Surrogate-model predictions

| compound | symmetry | system | functional | remark | result |
|---|---|---|---|---|---|
| cubic In2O3 | - | Be_In-Ge_In pair | estimated HSE06 | shallow levels aren't counted | ε(+1/0) above the valence band maximum 0.96 eV |
| wurtzite GaN | - | F on the N sublattice with the W-on-Ga substitution as its nearest neighbour | ML-HSE06 | shallow levels aren't counted | +5/+4 charge-state transition energy above the VBM 0.34 eV |
| HfZrO4 | Pc | Na_Hf-C_i pair, an ordered alloy | ML-HSE06 | shallow levels aren't counted | +3/+1 thermodynamic level (from VBM) 0.75 eV |
| 4H-SiC | - | Be on C's site next to interstitial N | surrogate HSE06 | shallow levels aren't counted | (-1/-2) level measured from the valence band maximum 2.92 eV |
| monoclinic HfO2 | - | nearest-neighbour pair of the Ag_Hf substitutional defect and the Cd_Hf substitutional defect | ML-predicted HSE06 | shallow levels aren't counted | ε(-4/-5) − E_V 2.65 eV |
| rutile TiO2 | - | Nb on Ti's site next to Re on Ti's site | surrogate HSE06 | shallow levels aren't counted | energy of the +2/+1 transition above the valence band top 2.87 eV |
| CuAu-type InGaAs2 | - | P at a site normally held by Ga and P occupying one Ga site on neighbouring sites, an ordered alloy | surrogate HSE06 | shallow levels aren't counted | +2/0 charge-state transition energy above the VBM 0.62 eV |
| silicon-I | - | defect pair of iron at an interstitial site and vanadium at an interstitial site | ML-estimated HSE06 | shallow levels aren't counted | ε(2+/+) − E_v 0.31 eV |
| zinc-blende InP | - | Ga_P substitution paired with substitutional lithium on the indium sublattice | surrogate HSE06 | shallow levels aren't counted | 0/-1 charge-state transition energy above the VBM 0.85 eV |
| zincite (ZnO) | - | Y-on-Zn substitution adjacent to one H atom in an interstitial position | surrogate HSE06 | shallow levels aren't counted | ε(+2/0) − E_V 2.45 eV |
| wurtzite AlN | P63mc | Sr_Al-K_i complex | surrogate HSE06 | shallow levels aren't counted | position of the +1/0 level above the VBM 0.86 eV |
| α-Al2O3 | - | complex of substitutional Si on the O site and Na on the Al sublattice at nearest-neighbour separation | ML-predicted HSE06 | shallow levels aren't counted | position of the +2/0 level above the VBM 3.15 eV |
| hexagonal La2O3 | - | single Mn interstitial directly beside a single F atom replacing O | ML-estimated HSE06 | shallow levels aren't counted | ε(+3/+2) − E_V 2.55 eV |
| rhombohedral LaAlO3 | - | Re on La's site next to a vacancy of Al | ML-predicted HSE06 | shallow levels aren't counted | transition level above valence band (+3/+1) 0.42 eV |
| rock-salt MgO | - | one Se atom in place of a host O atom as a nearest neighbour of one Ni atom in place of a host Mg atom | ML-estimated HSE06 | shallow levels aren't counted | thermodynamic -1/-2 level above the valence band 5.97 eV |
| Ge-I | - | Ge vacancy with one Bi atom in place of a host Ge atom as its nearest neighbour | ML-estimated HSE06 | shallow levels aren't counted | location of ε(0/-1) above the valence band edge 0.18 eV |